Machine-learning estimates, not calculations

Within surrogate r2SCAN, the +3 state of Ru in interstitial configuration in ZrO2 [P21/c] (monoclinic) is found to have a rate-limiting migration barrier of 3.23 eV. Within ML-estimated HSE06, Ba on In's site next to interstitial Ni in ZB InP (remark: shallow levels aren't counted) is found to have a +1/0 transition level relative to the CBM (downward) of 0.7 eV. Within estimated HSE06, a single Sb atom replacing La immediately neighbouring one As atom in place of a host La atom in A-La2O3 (remark: shallow levels aren't counted) is found to have a transition level above valence band (-4/-6) of 4.73 eV. The +2 state of Ca atom at an interstitial site in WSe2 (bulk 2H) was studied in estimated r2SCAN, where its hopping barrier for long-range diffusion equals 1.47 eV. A nearest-neighbor pair of a Li_i interstitial and an extra, interstitial Fe atom in diamond-cubic Ge [Fd-3m] was studied in estimated HSE06, where its binding energy, neutral complex from neutral partners equals 0.19 eV. A nearest-neighbor pair of Y replacing a Hf atom and substitutional Cu on the Hf sublattice in monoclinic HfO2 was studied in estimated HSE06, where its binding energy of the pair in charge state 0 equals 1.03 eV. Within ML-HSE06, a single Cr interstitial immediately neighbouring Al on the Ga sublattice in wurtzite GaN (remark: shallow levels aren't counted) is found to have a +1/0 level relative to the VBM of 2.77 eV. Within ML-HSE06, the Lu_Zn-Mn_Zn pair in InGaZnO4 [P2/m] (an ordered alloy) is found to have an energy released by the reaction Lu_Zn(+1) + Mn_Zn(0) → Lu_Zn–Mn_Zn(+1) of 0.1 eV. Within estimated HSE06, a nearest-neighbor pair of arsenic replacing a silicon atom and substitutional aluminum on the silicon sublattice in 3C-SiC is found to have an energy released by the reaction Al_Si(-1) + As_Si(+1) → Al_Si–As_Si(0) of 0.44 eV. Within ML-HSE06, copper on the zinc site next to a P_Zn substitution in wurtzite ZnO [P63mc] is found to have a fixed-charge binding energy for Cu_Zn(0) + P_Zn(+3) → Cu_Zn–P_Zn(+3) of 0.28 eV. Within ML-predicted r2SCAN, Te atom at an interstitial site, q = +2 in AlN [P63mc] (wurtzite) is found to have a migration barrier of 1.44 eV. Interstitial P with charge +3 in hafnon, HfSiO4 was studied in ML-predicted r2SCAN, where its migration enthalpy equals 1.83 eV.